* Ta(110) on NiGe(210) (MnP structure): ML-r2SCAN+rVV10 (remark: this method failed a lab check) work of separation 3.7 J/m²
* BiOCl (001) (matlockite structure)–Ir (111) interface: ML-r2SCAN+rVV10 (remark: this method failed a lab check) work of separation 0.5 J/m²
* TaN (001) (rock salt structure)–AgMg (110) interface: ML-r2SCAN+rVV10 (remark: this method failed a lab check) work of separation 1.7 J/m²
* Y2Si2O7 (111) (thortveitite structure)–Ce (111) interface: ML-r2SCAN+rVV10 (remark: this method failed a lab check) work of separation 1.4 J/m²
* Au(111) on KBr(110) (rock salt structure): ML-r2SCAN+rVV10 (remark: this method failed a lab check) work of separation 0.4 J/m²
* Ti-terminated Ti2GaC (0001) (211 MAX structure)–Co (0001) interface: ML-r2SCAN+rVV10 (remark: this method failed a lab check) work of separation 5.1 J/m²
* Os(0001) on Ti-ended Ti2GaC(0001) (211 MAX structure): ML-r2SCAN+rVV10 (remark: this method failed a lab check) work of separation 6.1 J/m²
* In(101) on SnO2(101) (rutile structure): ML-r2SCAN+rVV10 (remark: this method failed a lab check) work of separation 1.4 J/m²